Estimates from a network trained on simulations for known or invented materials (not simulated directly)

Mn3Bi3Al2O16 (P1) was studied in ML-r²SCAN+U, where its electron band mass equals 2.25 m_e.
Within ML-DFT (r2SCAN), Cu2NiF9 (P321, No. 150) is found to have an electron band mass of 4.6 m_e.
La2W2O9 (Cmcm, No. 63) was studied in ML-DFT (r2SCAN), where its electron band mass equals 1.80 m_e.
Within ML-r²SCAN+rVV10, Tl2CdGeSe4 (I-42m, No. 121) is found to have an electron band mass of 0.40 m_e.
Within ML-r²SCAN+rVV10, K2CaSnCl6 (P21/c, No. 14) is found to have an electron band mass of 1.20 m_e.
CsNdW2O8 (C2/c) was studied in ML-DFT (r2SCAN), where its electron band mass equals 3.8 m_e.
Within ML-r²SCAN+rVV10, PaCd8Se6S5 (Pmn21) is found to have an electron band mass of 0.231 m_e.
AlV2Fe2O5F2 (C2/c, No. 15) was studied in ML-r²SCAN+U, where its electron band mass equals 3.5 m_e.
Within ML-r²SCAN+U, SmMo(PO4)2 (P-3, No. 147) is found to have an electron band mass of 7.3 m_e.
Hf2FeHg3I16 (Pmm2, No. 25) was studied in ML-r²SCAN+U+rVV10, where its electron band mass equals 2.03 m_e.
Within ML-DFT (r2SCAN), Sr4InAg2F16 (I4122, No. 98) is found to have an electron band mass of 19.4 m_e.
Within ML-r²SCAN+U, YMo19O59 (P1, No. 1) is found to have an electron band mass of 9.2 m_e.
Within ML-DFT (r2SCAN), Na3AsSe4 (Pmn21, No. 31) is found to have an electron band mass of 0.81 m_e.
K2Cu2GeS4 (P2/c, No. 13) was studied in ML-DFT (r2SCAN), where its electron band mass equals 0.40 m_e.
Within ML-r²SCAN+U, Li6Ga2Ni3Ag2F20 (I4mm) is found to have an electron band mass of 0.65 m_e.
C18H16CdN14O2 (P-1) was studied in ML-r²SCAN+rVV10, where its electron band mass equals 9.1 m_e.
BaCaF4 (I41/amd, No. 141) was studied in ML-r²SCAN+rVV10, without spin-orbit coupling, over all directions, where its electron band mass equals 0.58 m_e.
MgBe2S3 (Cc, No. 9) was studied in ML-r²SCAN+rVV10, where its electron band mass equals 0.44 m_e.
Fe2Mg2CaCu2O8 (I4/mmm) was studied in ML-hybrid DFT (HSE06), where its electron band mass equals 1.01 m_e.
KMgP3O9 (R3, No. 146) was studied in ML-DFT (r2SCAN), where its electron band mass equals 0.52 m_e.
Within ML-r²SCAN+U, Sr2ScNpO6 (C2, No. 5) is found to have an electron band mass of 18.4 m_e.
Within ML-DFT (r2SCAN), Al6Ga3Ge10CN15 (P3, No. 143) is found to have an electron band mass of 0.38 m_e.
NaLiTl2Ga4Cl16 (R-3, No. 148) was studied in ML-r²SCAN+rVV10, where its electron band mass equals 1.77 m_e.
Fr7Ti8In14Br44 (Cmc21, No. 36) was studied in ML-r²SCAN+U+rVV10, where its electron band mass equals 12.0 m_e.
RbSrAlH6 (F-43m, No. 216) was studied in ML-DFT (r2SCAN), where its electron band mass equals 0.43 m_e.
K2MnW3O12 (R-3m, No. 166) was studied in ML-r²SCAN+U, where its electron band mass equals 1.17 m_e.
Within ML-r²SCAN+U, Ca2LuMoO6 (C2/m, No. 12) is found to have an electron band mass of 1.20 m_e.
NaSF5 (Pnma) was studied in ML-r²SCAN+rVV10, where its electron band mass equals 3.0 m_e.
Within ML-r²SCAN+rVV10, Ba2ZnBi2 (P321, No. 150) is found to have an electron band mass of 0.256 m_e.
MoMgBr6 (C2/c, No. 15) was studied in ML-r²SCAN+U+rVV10, where its electron band mass equals 2.61 m_e.
TlDyP2Se6 (P21) was studied in ML-r²SCAN+rVV10, where its electron band mass equals 1.16 m_e.
Within ML-DFT (r2SCAN), SrReH9 (P63/mmc) is found to have an electron band mass of 1.07 m_e.